Output of a DFT surrogate for materials that may not exist

Crystal	Symmetry	Functional	Largest clamped film e31f [C/m²]
CaZnTeSe	R3m	ML-r²SCAN+rVV10 and r²SCAN	0.35